Machine-learning estimates, not calculations

{"formula": "wurtzite AlN", "case": "P_Al substitutional defect in the first coordination shell of the B-on-Al substitution", "xc": "ML-HSE06", "remark": "shallow levels aren't counted", "0/-2 level, VBM-referenced [eV]": 4.93}
{"formula": "β-Ga2O3", "sg": "C2/m", "case": "Lu substituting for Ga with substitutional Li on the Ga site as its nearest neighbour", "xc": "ML-HSE06", "remark": "shallow levels aren't counted", "-1/-2 level relative to the VBM [eV]": 1.72}
{"formula": "wurtzite GaN", "sg": "P63mc", "case": "Sc in place of one Ga atom beside substitutional Ca on the Ga sublattice", "xc": "estimated HSE06", "remark": "shallow levels aren't counted", "transition level for +1/0 relative to the VBM [eV]": 0.07}
{"formula": "bulk 2H-MoS2", "case": "Ti substituting for Mo adjacent to Ga substituting for Mo", "xc": "surrogate HSE06", "remark": "shallow levels aren't counted", "0/-1 thermodynamic level (from VBM) [eV]": 0.13}
{"formula": "zinc-blende SiGe", "sg": "F-43m", "case": "F_i-O_i pair, an ordered alloy", "xc": "estimated HSE06", "remark": "shallow levels aren't counted", "energy of the +1/-1 transition above the valence band top [eV]": 0.39}
{"formula": "HfO2", "sg": "Pca21", "case": "W_Hf substitutional defect and P substituting for O on neighbouring sites", "xc": "ML-predicted HSE06", "remark": "shallow levels aren't counted", "transition level for -2/-3 relative to the VBM [eV]": 5.19}
{"formula": "β-Si3N4", "case": "P at a site normally held by N as a nearest neighbour of Re substituting for Si", "xc": "ML-estimated HSE06", "remark": "shallow levels aren't counted", "transition level above valence band (-2/-3) [eV]": 5.53}
{"formula": "bixbyite In2O3", "case": "Fe on In's site next to interstitial H", "xc": "ML-predicted HSE06", "remark": "shallow levels aren't counted", "energy of the +2/+1 transition above the valence band top [eV]": 0.2}
{"formula": "diamond cubic Si", "sg": "Fd-3m", "case": "Se on Si's site next to interstitial Mn", "xc": "surrogate HSE06", "remark": "shallow levels aren't counted", "transition level above valence band (+1/0) [eV]": 1.05}
{"formula": "4H-SiC", "sg": "P63mc", "case": "nearest-neighbour configuration of one Ge atom in place of a host Si atom and Al at a site normally held by C", "xc": "ML-estimated HSE06", "remark": "shallow levels aren't counted", "ε(0/-1) above the valence band maximum [eV]": 1.48}
{"formula": "α-quartz SiO2", "case": "B on Si's site next to a vacancy of Si", "xc": "ML-predicted HSE06", "remark": "shallow levels aren't counted", "0/-1 charge-state transition energy above the VBM [eV]": 2.63}
{"formula": "cubic diamond (C)", "case": "interstitial O next to one Fe atom in an interstitial position", "xc": "surrogate HSE06", "remark": "shallow levels aren't counted", "transition level above valence band (+1/-1) [eV]": 3.05}
{"formula": "diamond-cubic Ge", "sg": "Fd-3m", "case": "P on Ge's site next to interstitial vanadium (V, which isn't a vacancy)", "xc": "ML-estimated HSE06", "remark": "shallow levels aren't counted", "transition level above valence band (+1/0) [eV]": 0.55}
{"formula": "wurtzite ZnO", "sg": "P63mc", "case": "As on O's site next to interstitial N", "xc": "ML-HSE06", "remark": "shallow levels aren't counted", "(0/-1) level measured from the valence band maximum [eV]": 2.31}
{"formula": "rhombohedral LaAlO3", "sg": "R-3c", "case": "Ga on Al's site next to Si on La's site", "xc": "ML-estimated HSE06", "remark": "shallow levels aren't counted", "+1/-1 ionization level above the VBM [eV]": 4.6}
{"formula": "BN", "sg": "F-43m", "case": "cobalt interstitial beside tin substituting for boron", "xc": "ML-predicted HSE06", "remark": "shallow levels aren't counted", "+2/+1 level relative to the VBM [eV]": 3.31}
{"formula": "MgO", "sg": "Fm-3m", "case": "one Ni atom in an interstitial position adjacent to Be substituting for Mg", "xc": "estimated HSE06", "remark": "shallow levels aren't counted", "0/-1 level, VBM-referenced [eV]": 6.17}
{"formula": "anatase TiO2", "case": "single Cu interstitial paired with substitutional Mg on the Ti site at nearest-neighbour distance", "xc": "surrogate HSE06", "remark": "shallow levels aren't counted", "+3/+2 level, VBM-referenced [eV]": 0.64}
{"formula": "bixbyite Y2O3", "case": "1NN complex of Zn substituting for Y with the Li-on-Y substitution", "xc": "ML-HSE06", "remark": "shallow levels aren't counted", "+1/0 level relative to the VBM [eV]": 0.93}
{"formula": "InGaZnO4", "sg": "P2/m", "case": "Cd substituting for Zn next to Be at a site normally held by Ga, an ordered alloy", "xc": "ML-estimated HSE06", "remark": "shallow levels aren't counted", "transition level above valence band (+2/+1) [eV]": 0}
{"formula": "wurtzite BeO", "sg": "P63mc", "case": "Ta substituting for Be as a nearest neighbour of P at a site normally held by O", "xc": "ML-predicted HSE06", "remark": "shallow levels aren't counted", "+4/+3 level relative to the VBM [eV]": 0.9}
{"formula": "cubic BAs", "sg": "F-43m", "case": "Sc_B substitution paired with a missing B atom", "xc": "ML-predicted HSE06", "remark": "shallow levels aren't counted", "E(-2/-3) − E_VBM [eV]": 1.6}
{"formula": "gallium phosphide", "case": "defect pair of a vanadium interstitial defect and substitutional Al on the Ga site", "xc": "ML-HSE06", "remark": "shallow levels aren't counted", "(2+/+) double donor level above the valence band [eV]": 0.63}
{"formula": "monoclinic ZrO2", "case": "complex of Ta on the Zr site and Ti on the Zr site", "xc": "surrogate HSE06", "remark": "shallow levels aren't counted", "ε(+1/0) above the valence band maximum [eV]": 3.51}
{"formula": "2H-WS2", "sg": "P63/mmc", "case": "N on S's site next to Sn on W's site", "xc": "ML-predicted HSE06", "remark": "shallow levels aren't counted", "location of ε(-1/-2) above the valence band edge [eV]": 0.7}
{"formula": "alpha-SnO", "sg": "P4/nmm", "case": "As on O's site next to Mg on Sn's site", "xc": "estimated HSE06", "remark": "shallow levels aren't counted", "transition level above valence band (0/-1) [eV]": 0.32}
{"formula": "HfZrO4", "sg": "Pc", "case": "As on Hf's site next to Li on Hf's site, an ordered alloy", "xc": "ML-estimated HSE06", "remark": "shallow levels aren't counted", "transition level above valence band (+1/0) [eV]": 1.04}
{"formula": "HfSiO4", "sg": "I41/amd", "case": "Zn_Si-V_Hf complex", "xc": "ML-estimated HSE06", "remark": "shallow levels aren't counted", "-4/-6 thermodynamic level (from VBM) [eV]": 2.95}
{"formula": "cubic GaAs", "case": "1NN complex of As on the Ga sublattice with the F interstitial", "xc": "ML-HSE06", "remark": "shallow levels aren't counted", "0/-1 thermodynamic level (from VBM) [eV]": 0.99}
{"formula": "rutile SnO2", "case": "interstitial Li atom as a nearest neighbour of Lu substituting for Sn", "xc": "estimated HSE06", "remark": "shallow levels aren't counted", "+1/0 charge-state transition energy above the VBM [eV]": 0.36}
{"formula": "CuAu-type InGaAs2", "case": "Nb on In's site next to Sn on In's site, an ordered alloy", "xc": "ML-estimated HSE06", "remark": "shallow levels aren't counted", "transition level for +3/+1 relative to the VBM [eV]": 0.05}
{"formula": "cubic Sc2O3", "sg": "Ia-3", "case": "B on Sc's site next to S on O's site", "xc": "estimated HSE06", "remark": "shallow levels aren't counted", "E(0/-2) − E_VBM [eV]": 5.36}